Compound	Symmetry	Case	Theory	Remark	Result
Nb2WSeTe5	Cm	-	ML-r2SCAN+rVV10	-	plasma energy ħω_p 1.6 eV
interface of HgxMg1−xS (x = 0.3125) with InxAl1−xP (x = 0.125) (substrate: GaAs0.5P0.5(001))	-	-	ML-HSE06 + SOC	this method failed a lab check	valence band offset (Hg0.3125Mg0.6875S relative to In0.125Al0.875P) -0.7 eV
silver containing dissolved hydrogen at 550 kelvin	-	-	ML-DFT (r2SCAN)	-	free energy of solute segregation to grain boundaries 0.0 eV
AlV4Se8	F-43m	one vanadium and one aluminum atom with their lattice sites swapped, charge: 0	ML-DFT (r2SCAN)	-	antisite pair formation energy (nearby sites) 1.2 eV
film of BaO2H2(001) on GeSe(100)	-	-	ML-r2SCAN+rVV10 with HSE06 band edges	-	valence band offset (BaO2H2 relative to GeSe) -2.2 eV
NdSe(100) on top of AlN(11-20)	-	-	ML-r2SCAN+rVV10	this method failed a lab check	interfacial work of separation 1.0 J/m2
La(001) on Sr-ended SrZrO3(101) (orthorhombic perovskite structure)	-	-	ML-r2SCAN+rVV10 with HSE06 band edges	-	φBn 0.6 eV
CeAgI5	P-1	-	ML-r2SCAN+rVV10	-	hole effective mass 2.2 m0
Mg3Co8SnTe12	P1	-	ML-GW (G0W0@r2SCAN)	-	estimated VBM–CBM gap 0.7 eV
Ta24ZnTe3P4S12O3	I4/mmm	-	ML-DFT (r2SCAN)	-	E_form -1.0 eV per atom
Zn2AlNpO6	P2_1/c	-	ML-DFT (r2SCAN)	-	bulk modulus B 191 GPa
LuMg(110) on top of AgInS2(101)	-	-	ML-r2SCAN+rVV10	this method failed a lab check	interfacial work of separation 2.5 J/m2
CuZn(110)/PtTe2 monolayer junction	-	-	ML-r2SCAN+rVV10	-	unrelaxed separation energy per unit area 1.0 J/m2
CaMnCoC2	I-4m2	(103)-oriented surface	ML-r2SCAN+rVV10	-	γ_surf 1.8 J/m2
CrSbBr6	C2	-	ML-r2SCAN+U+rVV10	-	hole effective mass 2.3 m0
P63mc MoN(11-20) on Fm-3m PbSe(100)	-	-	ML-r2SCAN+rVV10 with HSE06 band edges	this method failed a lab check	φBn -0.4 eV
TiV4O5	I4/m	Vac_O⁰, O-rich conditions	ML-DFT (r2SCAN)	-	defect formation energy 5.5 eV
GdBi3O4Cl4	P4mm	-	ML-r2SCAN+U	-	average electron effective mass 0.4 m0
Fe4C3N	R-3m	-	ML-DFT (r2SCAN)	-	bulk modulus B 236 GPa
AgMg2AlTe4	I-42m	Mg_Ag, growth conditions giving the lowest defect formation energy	ML-r2SCAN+rVV10 with HSE06 band edges	further charges may be stable	formation energy (EF = Eg/2) 0.4 eV
interface of β-Al0.75In0.5Ga0.75O3 with β-Al0.25In0.5Ga1.25O3 (substrate: β-AlGaO3(−201))	-	-	an ML model of a dielectric-dependent hybrid + SOC	this method failed a lab check	valence band offset (β-Al0.75In0.5Ga0.75O3 relative to β-Al0.25In0.5Ga1.25O3) -0.1 eV
CdAlSbS	R3m	Si_Al	ML-DD-RSH-CAM	further charges may be stable	trap level Et − Ev (+/0) 1.2 eV
MgHgNiO3	P3m1	-	ML-hybrid DFT (HSE06)	-	optical permittivity ε_opt 5.1
Be4GeCO8	P-42m	-	ML-DFT (r2SCAN)	-	E_form -2.3 eV per atom